Estimates, from a fitted model

Columns: ML-estimated melting point T_m [kelvin]; ML-estimated formation enthalpy [eV/atom]; ML-estimated volume per atom [Å³ per atom]; ML-estimated shear modulus [gigapascals]
Li2H5F7 is 335, -2.12, 8.97, 12.5
SnPBr7 is 410, -0.55, 33.3, 5.9
IBr3 is 340, -0.16, 35.4, 5.3
SrMg(SiO3)2 is 1678, -3.33, 11.64, 67
Ti0.5035Si0.5035S2 (P-3m1) is 1159, -1.13, 20.7, 22.1
K3Sc2Br9 is 887, -2.02, 32.2, 8.4
PtO4 is 715, -0.24, 12.20, 34.5
Mn2Ga3F13 is 1097, -2.93, 12.58, 34.9
Sm2GeTeO4 is 1835, -2.80, 16.29, 46.3
RbCaAg2I2Br3 is 753, -1.34, 34.2, 6.5
Ce3As2 is 2058, -1.34, 27.5, 34.1
HoS0.891Se0.099O0.006 is 2445, -2.25, 20.6, 50
K3PdBr5 (Pbca) is 689, -1.48, 32.9, 6.5
Y2SeS2 is 1948, -2.38, 25.5, 30.9
Rb2GaSb2F11 is 690, -2.68, 16.62, 13.3
MnBiPt is 1197, -0.34, 21.2, 26.3
GdTc2 is 1801, -0.13, 18.55, 42.8
GaSb2F9 is 627, -2.50, 15.15, 17.0
H2RuO3 is 932, -1.02, 8.38, 47.5
Tb7Al3 is 1274, -0.36, 26.8, 26.9
Ba3Gd2Al2Hg2 is 1073, -0.42, 32.4, 16.7
Zr3Pb2 (P4/mbm) is 1934, -0.49, 23.0, 51
Cd2DyVO6 (Cmc2_1) is 1487, -2.42, 13.47, 41.2
YScSn is 2109, -0.78, 25.6, 45.1